Sc2TeO6 (P4_2/mnm, #136), (101)-oriented surface, from the bulk band edges by ML-DFT-HSE06 → IP 7.64 eV
tetragonal Mo2N(001)/monoclinic La2SiO5(010) interface by ML-r2SCAN+rVV10 (remark: this method failed a lab check) → work of separation per unit area 1.24 J/m^2
BaNi3V2O8(OH)2 (R-3m) by ML-r2SCAN+U → effective mass (holes) 4.1 m_0
amorphous Sn48In26Ga26 oxide by ML-r2SCAN+rVV10 (remark: a learned potential made the glass) → Young's modulus 123 GPa
Al9InB3N13 (P-3m1), In migration by the vacancy mechanism, charge: 2, path: the easiest by ML-r2SCAN on a learned potential's paths → migration barrier E_m 2.36 eV
AcI3 (Pnna, #52) by ML-r2SCAN+rVV10 → shear modulus G 10.8 GPa
Sr2VO3N (Pnma, #62), N-site vacancy, in the growth that favours it most by ML-r2SCAN with HSE06 band edges (remark: further charges may be stable) → midgap formation energy 0.31 eV
InHg2RhS4 (Pmc2_1, #26) by ML-DFT-HSE06 → predicted bandgap energy 1.13 eV